Neural-network predictions for real and hypothetical materials

ML-HSE06 + SOC run on CdS0.125Se0.875/Hg0.375Cd0.625S0.375Se0.625 on CdSe(001) (remark: this method failed a lab check) finished: conduction band offset (Hg0.375Cd0.625S0.375Se0.625 relative to CdS0.125Se0.875) = -0.43 eV
ML-HSE06 + SOC run on In0.1875Al0.125Ga0.6875As/In0.3125Al0.5625Ga0.125P on Al0.375Ga0.625P(001) (remark: this method failed a lab check) finished: conduction band offset (In0.3125Al0.5625Ga0.125P relative to In0.1875Al0.125Ga0.6875As) = -0.16 eV
ML-HSE06 + SOC run on In0.1875Ga0.8125Sb/Hg0.375Cd0.625Te on CdSe0.375Te0.625(110) (remark: this method failed a lab check) finished: conduction band offset (Hg0.375Cd0.625Te relative to In0.1875Ga0.8125Sb) = 0.12 eV
ML-HSE06 + SOC run on Al0.6875Ga0.3125Sb/In0.4375Al0.5625As0.5625Sb0.4375 on InAs(001) (remark: this method failed a lab check) finished: conduction band offset (In0.4375Al0.5625As0.5625Sb0.4375 relative to Al0.6875Ga0.3125Sb) = -0.47 eV